# ML estimates for real and hypothetical materials (not first-principles results)

Task: estimate the ML-r2SCAN+rVV10 result for C2/c Nb2O5(001) on I-42d CuAlTe2(110), fit 2 (remark: this method failed a lab check).
Answer: work of separation (WoS) 0.55 J m⁻²

Task: estimate the ML-r2SCAN+rVV10 result for 1T-PtTe$_{2}$(0001)/hexagonal Si$_{3}$N$_{4}$(10$\bar{1}$0) (remark: this method failed a lab check).
Answer: work of separation (WoS) 0.77 J m⁻²

Q: What does ML-r2SCAN+rVV10 give for α-BaCu$_{2}$S$_{2}$(100)/cubic SiGe(110) (remark: this method failed a lab check)?
A: The work of separation (WoS) is 1.73 J m⁻².

Task: estimate the ML-r2SCAN+rVV10 result for hexagonal TiB$_{2}$(10$\bar{1}$2)/cubic LaS(100) (remark: this method failed a lab check).
Answer: work of separation (WoS) 2.31 J m⁻²

Q: What does ML-r2SCAN+rVV10 give for PbFCl-type NdOCl(001)/zircon-type YVO$_{4}$(100) (remark: this method failed a lab check)?
A: The work of separation (WoS) is 0.69 J m⁻².

Task: estimate the ML-r2SCAN+rVV10 result for cubic SrPd$_{2}$(111)/zircon-type TaBO$_{4}$(110) (remark: this method failed a lab check).
Answer: work of separation (WoS) 1.22 J m⁻²

Task: estimate the ML-r2SCAN+rVV10 result for β′-NbRu(111)/orthorhombic Sb$_{2}$S$_{3}$(100) (remark: this method failed a lab check).
Answer: work of separation (WoS) 3.05 J m⁻²

Q: What does ML-r2SCAN+rVV10 give for cubic NaBr(110)/wurtz-kesterite Ag$_{2}$ZnSiS$_{4}$(010) (remark: this method failed a lab check)?
A: The work of separation (WoS) is 0.39 J m⁻².

Q: What does ML-r2SCAN+rVV10 give for Fm-3m Th(111) on I41md TaP(001) (remark: this method failed a lab check)?
A: The work of separation (WoS) is 3.92 J m⁻².

Q: What does ML-r2SCAN+rVV10 give for P21 Te2O5(001) on P-3m1 ZrSe2(0001) (remark: this method failed a lab check)?
A: The work of separation (WoS) is 0.24 J m⁻².

Task: estimate the ML-r2SCAN+rVV10 result for γ-Sr$_{2}$GeSe$_{4}$(100)/cubic Gd$_{2}$O$_{3}$(110) (remark: this method failed a lab check).
Answer: work of separation (WoS) 0.82 J m⁻²

Task: estimate the ML-r2SCAN+rVV10 result for cubic SrPd$_{2}$(100)/cubic GaAs(111)A, coincidence cell 2 (remark: this method failed a lab check).
Answer: work of separation (WoS) 1.94 J m⁻²

Q: What does ML-r2SCAN+rVV10 give for tetragonal SrO$_{2}$(001)/rhombohedral KDyS$_{2}$(10$\bar{1}$4) (remark: this method failed a lab check)?
A: The work of separation (WoS) is 0.56 J m⁻².

Q: What does ML-r2SCAN+rVV10 give for zinc-blende AlSb(110)/cubic Cu$_{3}$NbS$_{4}$(110) (remark: this method failed a lab check)?
A: The work of separation (WoS) is 0.78 J m⁻².

Q: What does ML-r2SCAN+rVV10 give for CsCl-type SmRh(110)/orthorhombic BaTiO$_{3}$(010), coincidence cell 3 (remark: this method failed a lab check)?
A: The work of separation (WoS) is 1.86 J m⁻².

Q: What does ML-r2SCAN+rVV10 give for Cm AlGa3N4(010) [wurtzite (11-20)] on P63/mmc K3Sb(0001) (remark: this method failed a lab check)?
A: The work of separation (WoS) is 0.63 J m⁻².

Task: estimate the ML-r2SCAN+rVV10 result for hexagonal Cr$_{2}$AlC(0001)/cubic PbTe(100) (remark: this method failed a lab check).
Answer: work of separation (WoS) 2.51 J m⁻²

Q: What does ML-r2SCAN+rVV10 give for SiO$_{2}$(101) [P4$_{3}$2$_{1}$2]/tetragonal SnO(001) (remark: this method failed a lab check)?
A: The work of separation (WoS) is 1.13 J m⁻².

Q: What does ML-r2SCAN+rVV10 give for cubic Na$_{2}$S(111)/zinc-blende AlSb(110) (remark: this method failed a lab check)?
A: The work of separation (WoS) is 0.30 J m⁻².

Q: What does ML-r2SCAN+rVV10 give for Fm-3m MgO(100) on Fm-3m NbC(100), fit 2 (remark: this method failed a lab check)?
A: The work of separation (WoS) is 0.96 J m⁻².

Q: What does ML-r2SCAN+rVV10 give for fcc Cu(100)/tetragonal BiOBr(001), coincidence cell 2 (remark: this method failed a lab check)?
A: The work of separation (WoS) is 0.51 J m⁻².

Q: What does ML-r2SCAN+rVV10 give for orthorhombic MoO$_{3}$(100)/cubic SnTe(100) (remark: this method failed a lab check)?
A: The work of separation (WoS) is 0.47 J m⁻².

Q: What does ML-r2SCAN+rVV10 give for hexagonal BN(0001)/cubic Y$_{2}$O$_{3}$(110) (remark: this method failed a lab check)?
A: The work of separation (WoS) is 0.46 J m⁻².

Task: estimate the ML-r2SCAN+rVV10 result for hexagonal BaAgSb(0001)/rhombohedral CsGeI$_{3}$(11$\bar{2}$0) (remark: this method failed a lab check).
Answer: work of separation (WoS) 0.51 J m⁻²

Task: estimate the ML-r2SCAN+rVV10 result for tetragonal ZrSiSe(001)/cubic Sr$_{3}$SnO(100) (remark: this method failed a lab check).
Answer: work of separation (WoS) 1.12 J m⁻²

Q: What does ML-r2SCAN+rVV10 give for pyrochlore Bi$_{2}$Ru$_{2}$O$_{7}$(110)/trigonal Ti$_{3}$O(0001) (remark: this method failed a lab check)?
A: The work of separation (WoS) is 5.67 J m⁻².

Task: estimate the ML-r2SCAN+rVV10 result for cubic NaCl(100)/cubic MgS(100) (remark: this method failed a lab check).
Answer: work of separation (WoS) 0.38 J m⁻²

Q: What does ML-r2SCAN+rVV10 give for tetragonal CuInS$_{2}$(101)/zircon-type HfSiO$_{4}$(110) (remark: this method failed a lab check)?
A: The work of separation (WoS) is 0.53 J m⁻².

Task: estimate the ML-r2SCAN+rVV10 result for cubic Rb$_{2}$TeCl$_{6}$(111)/rhombohedral La$_{4}$Ti$_{3}$O$_{12}$(01$\bar{1}$2) (remark: this method failed a lab check).
Answer: work of separation (WoS) 0.56 J m⁻²

Q: What does ML-r2SCAN+rVV10 give for orthorhombic LaGaO$_{3}$(100)/perovskite GdGaO$_{3}$(001) (remark: this method failed a lab check)?
A: The work of separation (WoS) is 3.38 J m⁻².

Q: What does ML-r2SCAN+rVV10 give for hexagonal BN(0001)/rhombohedral KSmS$_{2}$(10$\bar{1}$4) (remark: this method failed a lab check)?
A: The work of separation (WoS) is 0.33 J m⁻².

Q: What does ML-r2SCAN+rVV10 give for cubic CoAl$_{2}$O$_{4}$(110)/orthorhombic Bi$_{2}$Se$_{3}$(100) (remark: this method failed a lab check)?
A: The work of separation (WoS) is 0.54 J m⁻².